Values estimated by a neural network for materials that may not exist (not calculations)

ML-r²SCAN+rVV10 gives monolayer Bi2Se3 on TiC(100) a unrelaxed work of separation of 0.43 J/m². ML-r²SCAN+rVV10 predicts that PtSe₂ monolayer contacted by MoSi₂(110) has a unrelaxed work of separation of 1.13 J/m². ML-r²SCAN+rVV10 predicts that PdS₂ monolayer contacted by ZrSiTe has a unrelaxed work of separation of 0.27 J/m². ML-r²SCAN+rVV10 gives MoSSe monolayer (Se side down) contacted by TiTe₂ a unrelaxed work of separation of 0.28 J/m². ML-r²SCAN+rVV10 predicts that WSi₂N₄ monolayer contacted by NbN(100) has a unrelaxed work of separation of 0.57 J/m². ML-r²SCAN+rVV10 predicts that PtSe₂ monolayer contacted by Sc(0001) has a unrelaxed work of separation of 3.81 J/m². ML-r²SCAN+rVV10 gives ZrS₂ monolayer contacted by Au(111) a unrelaxed work of separation of 0.62 J/m². ML-r²SCAN+rVV10 gives α-In₂Se₃ monolayer (octahedral In down) contacted by TiN(100) a unrelaxed work of separation of 1.04 J/m². ML-r²SCAN+rVV10 gives monolayer arsenene on Pt(100) a unrelaxed work of separation of 2.29 J/m². ML-r²SCAN+rVV10 gives SnSe monolayer contacted by Co(0001) a unrelaxed work of separation of 2.30 J/m². ML-r²SCAN+rVV10 gives PdS₂ monolayer contacted by Td-MoTe₂ a unrelaxed work of separation of 0.28 J/m². ML-r²SCAN+rVV10 gives GeSe monolayer contacted by Ti(112̄0) a unrelaxed work of separation of 5.97 J/m². ML-r²SCAN+rVV10 predicts that monolayer Sb2Te3 on Zn(10-10) has a unrelaxed work of separation of 0.45 J/m². ML-r²SCAN+rVV10 predicts that α-In₂Se₃ monolayer (tetrahedral In down) contacted by TiN(100) has a unrelaxed work of separation of 0.57 J/m². ML-r²SCAN+rVV10 gives WS₂ monolayer contacted by TiS₂ a unrelaxed work of separation of 0.28 J/m². ML-r²SCAN+rVV10 gives ZrSe₃ monolayer contacted by TaN(110) a unrelaxed work of separation of 3.84 J/m². ML-r²SCAN+rVV10 predicts that PtS₂ monolayer contacted by TaC(100) has a unrelaxed work of separation of 1.27 J/m². ML-r²SCAN+rVV10 predicts that monolayer PdS2 on Cu(111) has a unrelaxed work of separation of 1.29 J/m². ML-r²SCAN+rVV10 gives TiS₃ monolayer contacted by NiSi₂(111) a unrelaxed work of separation of 0.62 J/m². ML-r²SCAN+rVV10 gives BiOCl monolayer contacted by ZrSiTe a unrelaxed work of separation of 0.20 J/m². ML-r²SCAN+rVV10 gives monolayer MoSSe (Se side down) on Al(111) a unrelaxed work of separation of 0.41 J/m². ML-r²SCAN+rVV10 predicts that Bi₂Te₃ monolayer contacted by Ti(101̄1) has a unrelaxed work of separation of 4.11 J/m². ML-r²SCAN+rVV10 predicts that PtTe₂ monolayer contacted by TiTe₂ has a unrelaxed work of separation of 0.28 J/m². ML-r²SCAN+rVV10 gives MoSSe monolayer (S side down) contacted by NiTe₂ a unrelaxed work of separation of 0.30 J/m².